Estimates, from a fitted model

# ML-estimated coefficient of thermal conductivity [W/(m K)]; ML-estimated formation enthalpy [eV/atom]; ML-estimated volume per atom [Å³]
As₂Ca₇Mg₃P₆Zn₂: 2.5 -1.1 23
Zr₀.₆₂Ti₀.₅Ir₀.₉₈Sb₀.₉: 7.0 -1.0 19.5
Ag₆Nd₂Rb₂S₇: 0.49 -1.1 24
Cd₂Sn: 38 -0.01 26
Cd₀.₉₄Ca₀.₀₆Br₂: 1.1 -1.2 29
Ca₀.₁₄Sr₀.₈₆F₂: 3.7 -4.2 15.7
TiO₀.₁₄Se₁.₈₆: 2.7 -1.3 21
Mn₀.₄₂Cd₀.₅₈Te: 1.5 -0.50 32
Ga₂GeS₆Sr: 1.0 -1.1 22
As₂EuMg₂ [P-3m1]: 4.7 -1.1 25
Te3GeSb: 0.69 -0.13 31
Ti₀.₄V₇.₆O₁₅: 3.1 -2.6 10.2
Cs₂.₇Rb₀.₃Bi₂I₆Cl₃: 0.19 -1.2 42
EuSe₄Y₂: 1.4 -2.2 27
BiCuMg: 26 -0.17 21
Ce2Sn17 [R-3m]: 18 -0.29 27
LaMn₄Ni₈ [I4/mmm]: 16 -0.21 13.6
AgO₁₂P₃Zr₂: 2.7 -2.8 14.3
CaSe3: 1.3 -1.1 25
BaCo₂S₄Se₂Sm₂: 1.0 -1.6 22
Al₁.₃Yb₀.₇Ti₂O₇: 3.2 -3.5 10.6
AlAsSb [F-43m]: 6.0 -0.26 24
P₄Si₃Sr: 4.8 -0.54 21
Bi₅La₃O₁₂: 1.2 -2.2 16.9